Output of a DFT surrogate for materials that may not exist.

With ML-r2SCAN, quasi-harmonic to first order, we obtain for NbP (space group P-6m2) a direction-averaged linear expansion coefficient αL(300 K) computed with the r2SCAN functional of 5 10⁻⁶/K.
Calculations on AlCMg (space group P1) with ML-r2SCAN yield an average linear thermal expansion coefficient at 300 K of 9 10⁻⁶/K.
Calculations on O12P4Sn (space group C2/c) with ML-r2SCAN, quasi-harmonic to first order yield a direction-averaged linear expansion coefficient αL(300 K) computed with the r2SCAN functional of 8 10⁻⁶/K.
Calculations on AuCu6 (space group Im-3m) with ML-r2SCAN yield an average linear thermal expansion coefficient at 300 K of 16 10⁻⁶/K.
Calculations on BaN8ReV2W2 (space group Amm2) with ML-r2SCAN yield an average linear thermal expansion coefficient at 300 K of 5 10⁻⁶/K.
Calculations on O8Sr3V2 (space group R-3m) with ML-r2SCAN yield an average linear thermal expansion coefficient at 300 K of 15 10⁻⁶/K.
With ML-r2SCAN, we obtain for OTi3 (space group R-3c) an average linear thermal expansion coefficient at 300 K of 7 10⁻⁶/K.
With ML-r2SCAN, quasi-harmonic to first order, we obtain for Y2RhPt (space group Pmc21) a direction-averaged linear expansion coefficient αL(300 K) computed with the r2SCAN functional of 10 10⁻⁶/K.
Calculations on Fe2Ir2Ni2Zn (space group P1) with ML-r2SCAN yield an average linear thermal expansion coefficient at 300 K of 10 10⁻⁶/K.
With ML-r2SCAN, we obtain for Sn2V (space group P6222) an average linear thermal expansion coefficient at 300 K of 15 10⁻⁶/K.
With ML-r2SCAN, quasi-harmonic to first order, we obtain for BiC2SbTi4 (space group P-3m1) a direction-averaged linear expansion coefficient αL(300 K) computed with the r2SCAN functional of 10 10⁻⁶/K.
With ML-r2SCAN, quasi-harmonic to first order, we obtain for MgNbNi4 (space group F-43m) a direction-averaged linear expansion coefficient αL(300 K) computed with the r2SCAN functional of 10 10⁻⁶/K.
With ML-r2SCAN, quasi-harmonic to first order, we obtain for ScTc (space group Imma) a direction-averaged linear expansion coefficient αL(300 K) computed with the r2SCAN functional of 8 10⁻⁶/K.
With ML-r2SCAN, we obtain for Pt5Se3Te (space group Cm) an average linear thermal expansion coefficient at 300 K of 9 10⁻⁶/K.
With ML-r2SCAN, we obtain for CoRh2S4 (space group Fd-3m) an average linear thermal expansion coefficient at 300 K of 7 10⁻⁶/K.
Calculations on Co2CrSn (space group Fm-3m) with ML-r2SCAN yield an average linear thermal expansion coefficient at 300 K of 12 10⁻⁶/K.